Estimates, from a fitted model

Table. ML-estimated atomic volume [Å³].
YbSiBi: 25.7
Cs₂SnS₂: 36.7
MoH₄CO₆: 10.08
CrH₉Br₃B₃: 13.33
ScMn₂Ga₄ (I4/mmm, no. 139): 15.59
Dy₂W₂Cr₂O₁₃ (P1̄, no. 2): 12.18
NbP₂: 15.59
Er3Co4O10: 10.41
Hf₂Co (I4/mmm, no. 139): 18.01
Ce₃Ca₃Cl₂: 33.4
Cs₂NaMnO₄: 19.47
Sn₂SbI₂Br: 35.3
Lu₂H₄C₄S₃N₆O₄: 14.20
Se₃I₀.₉Cl₀.₁O₂: 24.1
EuNaNiSe₃: 23.0
Hg₀.₉₈Cd₀.₀₂In₂Te₄: 34.0